Estimates, from a fitted model

ML-estimated Young's modulus [gigapascals]
Eu3H8: 68
Ti0.83Nb0.17C: 476
TaSbCr2O8: 287
ordered HfSn0.5Si0.5: 172
HfC0.196N0.784: 425
Ge0.04Si0.96: 148
HfNbScGdRhC5: 292
Cd12Mg: 51
Pt0.31Re0.69: 501
Ni5.3Ir0.7: 241
AlKSi4C3: 211
Nb7.77Co5.23: 217
Nb2NS: 241
Cu5Sn: 129
BaGd2Al2O7: 227
Cu6Yb7: 45.1
TbMnSb3: 77
Lu1.9Ni2Sn1.1: 113
Fe0.87Ni0.13: 179
Tl2Tb: 63
Ag0.92Te0.08: 70
Co12N5: 205
Zr0.9557In0.0443: 96
La1.2VDy1.8O7: 147